Properties predicted by machine learning:

Cu(100) contact to 1L SnSe by ML-r2SCAN+rVV10 with HSE06 band edges (remark: this method failed a lab check) -> n-SBH 0.6 eV
orthorhombic Ti3W in Cmcm, (061) face by ML-DFT (PBEsol) -> surface energy σ 2.3 J m-2
orthorhombic Be2OSe3Zn2 in Pnma by ML-r2SCAN, without spin-orbit coupling, averaged at 300 K, over all directions -> ⟨m_h*⟩ 0.7 mₑ
trigonal Cs3P5S20SiTi2 in P3 by ML-hybrid DFT (HSE06) -> predicted bandgap 2.3 eV
monoclinic Sb6Sc5Si2U3 in C2/m by ML-r2SCAN+rVV10 -> predicted bandgap 0.0 eV
orthorhombic LaO4P in Cmcm by ML-DFT (r2SCAN) -> lattice contribution to the thermal conductivity at 300 K (directional average, single isotope per element, r2SCAN + BTE) 4 W m-1 K-1
Li2PbGeS3 in R3m by ML-rev-vdW-DF2 -> predicted bandgap 0.9 eV
chalcopyrite BeGeP2, substitutional silicon impurity at the phosphorus site (SiP) by ML-r2SCAN with HSE06 band edges (remark: further charges may be stable) -> charge-state transition level (0/−) referenced to the VBM 0.4 eV
monoclinic S4SeTe2Y4 in C2/m by ML-r2SCAN and r2SCAN+rVV10 -> static relative permittivity 16
ZnO/1L WSe2 insulator-semiconductor interface by ML-r2SCAN with hybrid band edges (remark: a learned potential made the glass; this method failed a lab check) -> conduction-edge offset (ZnO relative to WSe2) -0.3 eV
ZnAu2Si in Fm-3m, (110) surface by ML-DFT (r2SCAN) -> WF 4.7 eV
melt-quenched amorphous Se49Sb17Mn34 by ML-r2SCAN+D3 (remark: a learned potential made the glass) -> E_form -0.6 eV per atom
BaAu10In in Pmmm by ML-DFT (r2SCAN) -> formation energy per atom -0.3 eV per atom
RaMg2Au in P3 by ML-DFT (r2SCAN) -> room-temperature resistivity 42 μΩ·cm
CuCrTiS4 in P2 by ML-DFT (r2SCAN) -> ε_inf 16
cubic Cd8CeFe4P18Rb2 in Im-3 by ML-DFT (r2SCAN) -> orientation-averaged linear expansion coefficient α(300 K) 11 10⁻⁶/K